Learned estimates of DFT results (not simulated directly).

Calculations on R-3m NaScO2(10-14) on R3c BaB2O4(11-20) with ML-r²SCAN+rVV10 with HSE06 band edges yield a VBM of NaScO₂ relative to BaB₂O₄ of 1.2 eV.
With ML-r²SCAN+rVV10 with HSE06 band edges, we obtain for the cubic AlSb(111)B/trigonal SrMg₂N₂(0001) heterointerface, coincidence cell 2 a VBM of AlSb relative to SrMg₂N₂ of 0.7 eV.
Calculations on the antiperovskite K₃OI(100)/hexagonal MoTe₂(0001) heterointerface with ML-r²SCAN+rVV10 with HSE06 band edges yield a VBM of K₃OI relative to MoTe₂ of 0.3 eV.
With ML-r²SCAN+rVV10 with HSE06 band edges, we obtain for the tetragonal CuGaSe₂(110)/orthorhombic BaSiN₂(010) heterointerface a VBM of CuGaSe₂ relative to BaSiN₂ of -0.9 eV.
With ML-r²SCAN+rVV10 with HSE06 band edges, we obtain for Fm-3m CaO(100) on F-43m LiAlSi(110), fit 2 a VBM of CaO relative to LiAlSi of -3.4 eV.
Calculations on the hexagonal ZnO(112̄0)/orthorhombic TiP₂S₆(100) heterointerface with ML-r²SCAN+rVV10 with HSE06 band edges yield a VBM of ZnO relative to TiP₂S₆ of -0.3 eV.
With ML-r²SCAN+rVV10 with HSE06 band edges, we obtain for the rhombohedral CuGaO₂(011̄2)/orthorhombic BaTiO₃(010) heterointerface, coincidence cell 2 a VBM of CuGaO₂ relative to BaTiO₃ of 2.1 eV.
With ML-r²SCAN+rVV10 with HSE06 band edges, we obtain for the cubic GeTe(100)/loellingite FeAs₂(010) heterointerface a VBM of GeTe relative to FeAs₂ of 1.0 eV.